{"formula": "Na(110) coating on ZrC(001) (rock salt structure)", "xc": "ML-r2SCAN+rVV10", "remark": "this method failed a lab check", "work of separation [J/m²]": 0.87}
{"formula": "Ni(001) on Ta2O5(100) (B-type pentoxide structure)", "xc": "ML-r2SCAN+rVV10", "remark": "this method failed a lab check", "work of separation [J/m²]": 1.51}
{"formula": "Pd(111) coating on Mo2C(110) (ζ-Fe2N structure)", "xc": "ML-r2SCAN+rVV10", "remark": "this method failed a lab check", "work of separation [J/m²]": 4.23}
{"formula": "La(001) coating on Ni2Si(100) (Co2Si structure)", "xc": "ML-r2SCAN+rVV10", "remark": "this method failed a lab check", "work of separation [J/m²]": 3.16}
{"formula": "Ag(001) coating on CaTiO3(001) (orthorhombic perovskite structure)", "xc": "ML-r2SCAN+rVV10", "remark": "this method failed a lab check", "work of separation [J/m²]": 0.75}
{"formula": "Ag(001) coating on Ti-terminated CaTiO3(010) (orthorhombic perovskite structure)", "xc": "ML-r2SCAN+rVV10", "remark": "this method failed a lab check", "work of separation [J/m²]": 0.88}
{"formula": "Au(111) coating on C-terminated Ti3AlC(001) (antiperovskite structure)", "xc": "ML-r2SCAN+rVV10", "remark": "this method failed a lab check", "work of separation [J/m²]": 2.86}
{"formula": "Ag(001) on Pt2Si(112) (ThH2 structure)", "xc": "ML-r2SCAN+rVV10", "remark": "this method failed a lab check", "work of separation [J/m²]": 2.40}
{"formula": "Tl(0001) coating on Hf-terminated SrHfO3(101) (orthorhombic perovskite structure)", "xc": "ML-r2SCAN+rVV10", "remark": "this method failed a lab check", "work of separation [J/m²]": 0.66}
{"formula": "Al(111) coating on CoSi2(111) (fluorite structure)", "xc": "ML-r2SCAN+rVV10", "remark": "this method failed a lab check", "work of separation [J/m²]": 2.47}
{"formula": "AgMg(110) coating on TiSi(210) (FeB structure)", "xc": "ML-r2SCAN+rVV10", "remark": "this method failed a lab check", "work of separation [J/m²]": 1.96}
{"formula": "CuPd(110) on WSi2(101) (molybdenum disilicide structure)", "xc": "ML-r2SCAN+rVV10", "remark": "this method failed a lab check", "work of separation [J/m²]": 3.79}
{"formula": "NiAl(110) coating on K-terminated KMgF3(001) (cubic perovskite structure)", "xc": "ML-r2SCAN+rVV10", "remark": "this method failed a lab check", "work of separation [J/m²]": 0.35}
{"formula": "Sr(111) coating on HfSi(111) (FeB structure)", "xc": "ML-r2SCAN+rVV10", "remark": "this method failed a lab check", "work of separation [J/m²]": 1.68}
{"formula": "Pb(111) on VN(110) (rock salt structure)", "xc": "ML-r2SCAN+rVV10", "remark": "this method failed a lab check", "work of separation [J/m²]": 1.53}
{"formula": "Ir(111) coating on SrVO3(110) (cubic perovskite structure)", "xc": "ML-r2SCAN+rVV10", "remark": "this method failed a lab check", "work of separation [J/m²]": 1.28}